Approximate values from a learned model for materials that may not exist (not calculations)

ML-DFT-r2SCAN predicts that the a-HfSiO$_{4}$/Mo$_{3}$V interface, with 7 interfacial O atoms per nm² (remark: a learned potential made the glass; this method failed a lab check) has an effective work function of 4.67 eV. ML-HSEsol predicts that HgBe$_{3}$Te$_{4}$ (space group C2, #5) (remark: without LO-TO splitting) has a highest zone-center phonon frequency of 510 cm-1. ML-HSE06 + spin-orbit coupling gives ZnTe/In0.1875Al0.8125As0.5Sb0.5 on InP(001) (remark: this method failed a lab check) a hole barrier from the first layer into the second of -0.05 eV. an ML model of the study of a defect (r²SCAN, against HSE06's band edges) predicts that C replacing N in SiN$_{2}$ (space group Pa$\bar{3}$, #205) (remark: further charges may be stable) has a defect's formation energy in mid-gap, under the growth that favours it of 0.57 eV. ML-r²SCAN, quasi-harmonic to first order predicts that CoCu$_{2}$MoPt$_{5}$Rh$_{2}$ (space group P1, #1) has a mean linear thermal expansion at 300 K by r2SCAN of 9.8 10⁻⁶/K. ML-DFT-r2SCAN gives non-crystalline Zr$_{0.41}$Cu$_{0.24}$B$_{0.35}$ (remark: a learned potential made the glass) a formation energy of -0.30 eV/atom. ML-DFT-r2SCAN gives the (101) face of MgTiO$_{3}$ (space group P$\bar{1}$, #2) a surface energy of 0.93 J/m2. ML-HSE06 + spin-orbit coupling predicts that Ga$_{0.875}$In$_{0.125}$As/GaSb$_{0.8125}$As$_{0.1875}$, strained to GaAs (001) (remark: this method failed a lab check) has an electron barrier from the first layer into the second of 0.33 eV. ML-DFT-r2SCAN predicts that amorphous Si77Ni23 oxynitride with 61% N (remark: a learned potential made the glass) has a static dielectric constant of 8.0. ML-DFT-HSE06 predicts that the (116) face of Sr$_{2}$NdZn$_{2}$NbS$_{8}$ (space group I4/mcm, #140) (from the bulk band edges) (remark: 4f levels left out) has an ionization energy of 6.08 eV. ML-DFT-r2SCAN predicts that Mn$_{5}$Ir$_{4}$ (space group Pnma, #62) has a mean linear thermal expansion at 300 K of 9.8 ppm/K. ML-r²SCAN+U gives Sr$_{3}$Ta$_{2}$VO$_{9}$ (space group Cmm2, #35) a hole mass of 3.4 m_e. ML-r²SCAN+U predicts that the (111) surface of Rb3VF6 (space group P21/c) (from the bulk band edges) has an ionization energy of 4.13 eV. ML-DFT-r2SCAN predicts that MgAuPtAs (space group F-43m) has a predicted band gap of 0.00 eV. ML-r²SCAN+rVV10 predicts that CsNaPdSb$_{2}$ (space group Cmcm, #63) has a hole mass of 0.76 m_e. ML-r²SCAN+D4 predicts that Y$_{2}$Bi$_{2}$Sb$_{2}$Se$_{3}$ (space group P$\bar{3}$m1, #164) has a bulk modulus of 31.4 GPa. ML-DFT-r2SCAN predicts that ordered BaNi$_{2}$Te$_{0.375}$Se$_{2.625}$ (space group R$\bar{3}$m, #166) has a formation energy of -0.97 eV/atom. ML-DFT-HSE06 gives Ba2Fe2C3 (space group Cmce) a predicted band gap of 0.00 eV. ML-DFT-r2SCAN predicts that Mg$_{3}$Ga$_{2}$Ni$_{4}$Au$_{9}$ (space group C2/m, #12) has a plasma frequency of 4.84 eV. an ML model of a dielectric-dependent hybrid + spin-orbit coupling predicts that SrZr0.75Sn0.25O3/KTaO3 on PrScO3(001) (remark: this method failed a lab check) has an electron barrier from the first layer into the second of -2.24 eV. ML-r²SCAN+rVV10 gives Nb(110) on TaB(111) (CrB structure) (remark: this method failed a lab check) a work of separation of 4.82 J/m². ML-r²SCAN+rVV10 gives Hf$_{0.24}$Ge$_{0.39}$Se$_{0.37}$ glass (remark: a learned potential made the glass) a formation energy of -0.63 eV/atom. ML-DFT-r2SCAN predicts that the a-HfO$_{2}$/CrFe interface, with 4.5 interfacial O atoms per nm² (remark: a learned potential made the glass; this method failed a lab check) has an effective work function of 4.45 eV. ML-DFT-HSE06 predicts that Sr$_{3}$Ge$_{3}$Sb$_{2}$Se$_{9}$ (space group R3c, #161) has a predicted band gap of 1.63 eV. ML-DFT-r2SCAN predicts that the (401) surface of Mg2TiO4 (space group Cmmm) has a surface energy of 1.02 J/m2. ML-r²SCAN+rVV10 gives La$_{0.56}$Ta$_{0.23}$Y$_{0.15}$Si$_{0.06}$O$_{1.76}$ glass (remark: a learned potential made the glass) a formation energy of -3.60 eV/atom. ML-r²SCAN+U+rVV10 predicts that K$_{2}$MnNb$_{3}$Br$_{2}$Cl$_{9}$ (space group P$\bar{1}$, #2) has a hole mass of 5.7 m_e. ML-r²SCAN+rVV10 gives amorphous Nb50Se40Si10 oxide (remark: a learned potential made the glass) a density of 4.06 g/cm³. ML-DFT-r2SCAN predicts that TiAl4Ga3Ni4 (space group R3m) has a bulk modulus of 134 GPa. ML-DFT-r2SCAN gives non-crystalline Ca$_{0.74}$Co$_{0.05}$P$_{0.21}$ (remark: a learned potential made the glass; the modulus is about 15% above a fully relaxed glass's) a Young's modulus of 28.2 GPa. ML-DFT-r2SCAN predicts that a neutral Hf vacancy in HfTi3Zn4Si4 (space group Cmm2) (Hf-rich) has a formation energy of 3.16 eV. an ML model of a dielectric-dependent hybrid + spin-orbit coupling gives PbGe$_{0.75}$Ti$_{0.25}$O$_{3}$/YInO$_{3}$, strained to NaNbO$_{3}$ (001) (remark: this method failed a lab check) a hole barrier from the first layer into the second of 0.70 eV.